Provenance: each value below was estimated by a machine-learned model emulating the named method, and none was calculated or measured. Some random noise has been added.

The entry for substitutional bismuth paired with substitutional gold in diamond cubic Si records the ML-estimated HSE binding energy (positive if they attract) (between neutral defects) as 1.0 eV.
Within the ML-estimated HSE approximation, the binding energy (positive if they attract) (between neutral defects) for the complex formed by Al at the Si position and Ba at the Si position in zincblende SiGe (ordered alloy) takes the value 1.0 eV.
Turning to interstitial Sc added to a monovacancy with one S substituted in its first shell in Si-I, the ML-estimated HSE capture energy (drop in energy on adding one neutral interstitial to the neutral cluster) amounts to 3.4 eV.
ML-estimated HSE puts the association energy (positive means attraction) for neutral pair from neutral constituents for substitutional F next to substitutional Pd in Ge (germanium) at about 1.6 eV.
The ML-estimated HSE prediction for the trapping energy (energy released when the neutral cluster binds one more neutral interstitial) of the AlV cluster in Si with an interstitial Cl atom attached is 3.5 eV.
In the case of the Ru_i defect bound to the dopant-decorated vacancy Sb2V in diamond cubic Si (Fd-3m, cubic), the interstitial detachment energy (cost of moving the added interstitial far from the cluster, all species neutral) from ML-estimated HSE is 2.8 eV.
For Co on Si's site next to Pd on Si's site in diamond cubic Si (Fd-3m), we find the ML-estimated HSE binding energy (positive if they attract) (between neutral defects) to be about 0.5 eV.
ML-estimated HSE puts the E_b (neutral defects, energy released on pairing) for the fluorine–magnesium complex (Fᵢ–Mg_Si) in diamond cubic silicon at about 2.0 eV.
With the ML-estimated HSE functional, the interstitial-to-cluster binding energy for the defect in diamond-cubic Ge (Fd-3m) made by adding the Mo interstitial to a vacant site bordered by four Be in substitutional positions (remark: all defects neutral) works out to 1.5 eV.
In this work, the binding energy (energy released on pairing) for neutral pair from neutral constituents for the (In_Ge–Cu_i) defect complex in zinc-blende SiGe (#216, chemically ordered alloy) at the ML-estimated HSE level is about 1.3 eV.
The predicted incremental interstitial binding energy for an interstitial Ru atom added to a monovacancy with three As substituted in its first shell in diamond-cubic Ge (Fd-3m) (remark: all defects neutral), using ML-estimated HSE, is 2.9 eV.
The pairing energy (isolated defects minus complex) for neutral defects for Ti on Si's site next to interstitial Cr in diamond cubic Si (Fd-3m), according to ML-estimated HSE, is 1.5 eV.
This section concerns Ti on Ge's site next to interstitial W in diamond-cubic Ge (Fd-3m), whose pair binding energy (positive means attraction) for neutral pair from neutral constituents in ML-estimated HSE is 1.73 eV.
For the vacancy-dopant cluster Sb3GaV in Ge, ML-estimated HSE gives the cluster binding energy (isolated neutral vacancy and dopants minus the neutral cluster) as 5.2 eV.
ML-estimated HSE sequential binding energy (energy with which the preformed neutral cluster holds one further neutral interstitial) for the complex formed when a single Zr interstitial joins the vacancy-dopant cluster In2V in silicon-I: 1.9 eV.
Evaluating the neutral-interstitial binding energy for a complex of one vacancy and two Al on adjoining lattice sites in diamond cubic elemental silicon (Fd-3m) after capturing the Pd interstitial with ML-estimated HSE gives about 3.25 eV.
System: the nitrogen–fluorine complex (N$_\text{Ge}$–F$_\text{Si}$) in zinc-blende SiGe (F$\bar{4}$3m, alloy in an ordered configuration); functional: ML-estimated HSE; pair binding energy (positive = bound) for neutral defects: 2.5 eV.
